Estimates for ideal, clean interfaces

| Crystal | Method | Remark | Work of separation W_sep [J/m2] |
|---|---|---|---|
| film of P63/mcm Sc5Ge3(10-10) on F-43m BAs(110) | surrogate r2SCAN+rVV10 | this method failed a lab check: work of separation | 2.6 |
| film of P63/mmc Ti2InN(0001) on Fm-3m BaF2(111) | surrogate r2SCAN+rVV10 | this method failed a lab check: work of separation | 0.9 |
| film of P6/mmm NbAu2(10-10) on P63/mmc Ti(10-10) | surrogate r2SCAN+rVV10 | - | 4.7 |
| film of I41md TaP(103) on I4/mmm In(001) | surrogate r2SCAN+rVV10 | - | 1.3 |
| film of Fm-3m Mg2Ge(111) on Fm-3m PbTe(111) | surrogate r2SCAN+rVV10 | - | 0.8 |
| film of P63/mmc PtSn(10-10) on Cmcm YSi(111) | surrogate r2SCAN+rVV10 | - | 1.7 |
| film of P6/mmm ZrB2(10-11) on P213 CoSi(110) | surrogate r2SCAN+rVV10 | - | 3.1 |
| Pm-3m LaMg(111) on P6/mmm ZrB2(0001) | surrogate r2SCAN+rVV10 | - | 4.2 |